At the ML-r²SCAN+U level, rhombohedral F6 Mg1 Sn1 [R-3] (remark: without LO-TO splitting) shows a highest Γ-point phonon frequency of 620 cm⁻¹.

According to ML-r²SCAN+rVV10 with HSE06 band edges, the hexagonal PtSn(10-11)/tetragonal HfSiO4(101) contact (remark: this method failed a lab check) has an electron barrier height of 4.00 eV.

According to ML-r²SCAN, monoclinic Ba4 Be1 O5 [P21] has a ΔEf of -2.77 eV per atom.

According to an ML model of a dielectric-dependent hybrid+SOC, a Sr0.5Ca0.5Hf0.25Sn0.75O3/SrHf0.25Ge0.75O3 heterostructure, coherently strained to (001)-oriented LaInO3 (remark: this method failed a lab check) has a barrier height for electrons going from Sr0.5Ca0.5Hf0.25Sn0.75O3 to SrHf0.25Ge0.75O3 of -0.55 eV.

According to ML-r²SCAN+rVV10 with HSE06 band edges, monolayer h-BN on Ti(0001) (remark: this method failed a lab check) has an electron barrier height of 1.91 eV.

At the ML-r²SCAN+rVV10 level, orthorhombic O9 Ti3 Y2 [Pnma] shows a compression modulus of 199 GPa.

At the ML-r²SCAN+rVV10 with HSE06 band edges level, the cubic LaMg3(100)/trigonal La2O2Se(01-11) contact (remark: this method failed a lab check) shows an electron barrier height of 0.56 eV.

At the ML-r²SCAN level, orthorhombic Ca2 Cd2 O3 Se3 Zn2 [Cmcm] shows an estimated energy gap of 1.63 eV.

At the ML-r²SCAN+rVV10 level, SrPt4As6 [C2/c] shows an effective mass of electrons of 0.258 mₑ.

According to ML-r²SCANh, Ca6In4Sn5O22 [R3m] (remark: without LO-TO splitting) has a highest Γ-point phonon frequency of 746 cm⁻¹.

At the ML-r²SCAN+rVV10 level, amorphous N86Y14 oxynitride with 33% N (remark: a learned potential made the glass) shows a Young's modulus of 46.7 GPa.

At the ML-r²SCAN and PBEsol+U level, monoclinic Ag4 Mn1 S7 Si2 [C2] shows an ε(0) of 9.6.

At the ML-HSE level, the point defect Nb_Zr in orthorhombic Lu2 O5 Zr1 [Cmcm] (remark: further charges may be stable) shows a (0/−) level relative to the valence band maximum of 4.93 eV.

According to ML-r²SCAN, a stack with a mixed oxide of gallium (75%) and calcium (25%) between amorphous SiO2 and amorphous HfO2 (remark: a learned potential made the glass; this method failed a lab check; the HfO2 is largely crystalline) has a shift in threshold voltage of -0.215 V.

According to ML-r²SCAN, orthorhombic Sn1 Y12 Zn6 [P212121] has a modulus of rigidity (G) of 29.4 GPa.

According to ML-r²SCAN with HSE06 band edges, the point defect P_Ge in orthorhombic Ca1 Ge1 Ni1 O6 Si1 [Pnc2] (remark: further charges may be stable) has a (+/0) level relative to the valence band maximum of 4.25 eV.

At the ML-r²SCAN level, monoclinic Al6 As4 Ba3 Sb2 [P2/m] shows an isotopically pure average lattice thermal conductivity at 300 K (r2SCAN, BTE) of 3.3 W m⁻¹ K⁻¹.

According to ML-r²SCAN, the (010) facet of orthorhombic Ca1 Mn1 O1 S1 [Pnma] (from the bulk band edges) has a valence band maximum below the vacuum level of 4.65 eV.

At the ML-r²SCAN with HSE06 band edges level, the point defect Cs_i in monoclinic As2 Cs4 O5 [Cm] (remark: further charges may be stable) shows a (+/0) level relative to the valence band maximum of 3.21 eV.

According to ML-HSE, the (110) facet of tetragonal Se4 Si1 [I-42d] (from the bulk band edges) has a valence band maximum below the vacuum level of 6.13 eV.

According to ML-r²SCAN, the (132) facet of orthorhombic Co5 Mn15 P12 Y4 [Imm2] has an E_ads(O) from r2SCAN of -1.69 eV.

According to ML-r²SCAN, Zr3Au in contact with AlP(110) has an interface energy of 0.00 J m-2.

At the ML-r²SCAN+U level, triclinic Co2 Fe1 O6 Sn1 [P1] shows an ε(0) of 15.4.

At the ML-r²SCAN+rVV10 level, double-layer InCl3 (remark: this method failed a lab check) shows a work of separation of 0.170 J m-2.

According to ML-r²SCAN+rVV10, a film of HfO2(001) (Pbca) on rhombohedral Ga2O3(10-11), fit 2 (remark: this method failed a lab check) has a work of separation of 2.27 J m-2.

At the ML-r²SCAN with HSE06's shift level, amorphous Se47Al33La20 oxide (remark: a learned potential made the glass; this method failed a lab check) shows an estimated Tauc-plot optical bandgap of 4.99 eV.

At the ML-r²SCAN+rVV10 level, a film of cubic NaF(100) on tetragonal BiOI(001) (remark: this method failed a lab check) shows a work of separation of 0.19 J m-2.

According to ML-r²SCAN+rVV10, CuHg2InTe4 [Pmn21] has an ωp of 0.73 eV.

According to ML-r²SCAN, the (101) facet of monoclinic As1 Cu8 Ge4 Mg4 P15 [Cm] has a specific surface energy of 0.75 J m-2.

At the ML-r²SCAN with HSE06's shift level, Ag–Ge–Te–S glass (22 at.% Ag, 35 at.% Ge, 27 at.% Te and 16 at.% S) (remark: a learned potential made the glass; this method failed a lab check) shows an estimated Tauc-plot optical bandgap of 0.43 eV.

At the ML-r²SCAN level, glassy Fe–Al–B (54 at.% Fe, 11 at.% Al and 35 at.% B) (remark: a learned potential made the glass; the modulus is about 15% above a fully relaxed glass's) shows a Young's modulus of 206 GPa.

According to ML-PBEsol+SOC, monoclinic Ir1 La4 Te3 [P2/c] has an electrical resistivity at 300 K of 142 μΩ·cm.